Machine-learning estimates, not calculations

ML-estimated r²SCAN+rVV10 predicts that Ibam SiSe2 (010) on top of Fm-3m SrCl2 (111) has an interfacial work of separation of 0.2 J/m2.
ML-estimated r²SCAN+rVV10 gives P63/mmc TiSe(10-10) on I4/m Hf5Te4(110) an interfacial work of separation of 0.6 J/m2.
ML-estimated r²SCAN+rVV10 predicts that P63mc MoN (10-10) on top of C2/m BiSe2 (100) (remark: this method failed a lab check: work of separation) has an interfacial work of separation of 1.7 J/m2.
ML-estimated r²SCAN+rVV10 gives Pm-3m PaIr3(110) on P21/c HfO2(10-1) (remark: this method failed a lab check: work of separation) an interfacial work of separation of 1.9 J/m2.
ML-estimated r²SCAN+rVV10 predicts that Im-3m Cs (110) on top of P-3m1 ZrTe2 (0001) has an interfacial work of separation of 0.8 J/m2.
ML-estimated r²SCAN+rVV10 predicts that P21/c MoO2 (100) on top of P63/mmc K3P (10-10) (remark: this method failed a lab check: work of separation) has an interfacial work of separation of 0.8 J/m2.
ML-estimated r²SCAN+rVV10 gives C2/m NbSb2(20-1) on Fm-3m Cu(100) an interfacial work of separation of 2.1 J/m2.
ML-estimated r²SCAN+rVV10 gives Pnnm RuAs2 (010) on top of Pna21 BiInO3 (010) an interfacial work of separation of 1.1 J/m2.
ML-estimated r²SCAN+rVV10 gives Im-3m Ta (110) on top of P63/mcm Hf5Ge3 (10-11) an interfacial work of separation of 3.8 J/m2.
ML-estimated r²SCAN+rVV10 gives P-3m1 Ti2O (10-10) on top of P-3m1 BaMg2Bi2 (0001) (remark: this method failed a lab check: work of separation) an interfacial work of separation of 2.2 J/m2.
ML-estimated r²SCAN+rVV10 predicts that Pm-3m NbIr3 (110) on top of Pnma Pt2Ge3 (100) has an interfacial work of separation of 4.3 J/m2.
ML-estimated r²SCAN+rVV10 predicts that I4/mmm Nd2O2Te (103) on top of R-3m KDyS2 (10-14) has an interfacial work of separation of 1 J/m2.
ML-estimated r²SCAN+rVV10 predicts that P63/mmc Tl (10-10) on top of P63mc GaN (11-20) (remark: this method failed a lab check: work of separation) has an interfacial work of separation of 0.9 J/m2.
ML-estimated r²SCAN+rVV10 gives Fm-3m Co2MnGe (110) on top of Fm-3m AcH2 (111) an interfacial work of separation of 2.1 J/m2.
ML-estimated r²SCAN+rVV10 gives I4/mcm Co2B (110) on top of Pmmn TaNi3 (010) an interfacial work of separation of 5.1 J/m2.
ML-estimated r²SCAN+rVV10 predicts that P63/mmc Re (10-10) on top of C2/m Ta2Te3 (20-1) has an interfacial work of separation of 1.4 J/m2.
ML-estimated r²SCAN+rVV10 predicts that Fd-3m LuRh2(110) on P21/c Sr2B2O5(001) (remark: this method failed a lab check: work of separation) has an interfacial work of separation of 1.4 J/m2.
ML-estimated r²SCAN+rVV10 predicts that Pm-3m SrMg (110) on top of Fm-3m PbS (110) (remark: this method failed a lab check: work of separation) has an interfacial work of separation of 1.3 J/m2.
ML-estimated r²SCAN+rVV10 gives Pm-3m Ni3Si(100) on F-43m BAs(100) (remark: this method failed a lab check: work of separation) an interfacial work of separation of 4 J/m2.
ML-estimated r²SCAN+rVV10 predicts that Im-3m Cs (110) on top of P21/m Ir4Si5 (001) has an interfacial work of separation of 1.1 J/m2.
ML-estimated r²SCAN+rVV10 predicts that Fm-3m PrN (100) on top of P4mm BaTiO3 (100) has an interfacial work of separation of 1.5 J/m2.
ML-estimated r²SCAN+rVV10 predicts that P42/mnm FeGa3 (001) on top of P42/ncm AuBr (001) has an interfacial work of separation of 0.5 J/m2.
ML-estimated r²SCAN+rVV10 predicts that Fm-3m Fe3Al (100) on top of P63/mmc PdTe (10-10) has an interfacial work of separation of 2.6 J/m2.
ML-estimated r²SCAN+rVV10 predicts that Pm-3n Mo3Ga (110) on top of Im-3m Ir3Ge7 (110) has an interfacial work of separation of 4.1 J/m2.